Machine-learning estimates, not calculations

hexagonal MnBi(10$\bar{1}$0)/stannite-type Cu$_{2}$CdGeTe$_{4}$(001) interface by surrogate r2SCAN+rVV10 (remark: this method failed a lab check: work of separation) → work of separation 0.73 J/m²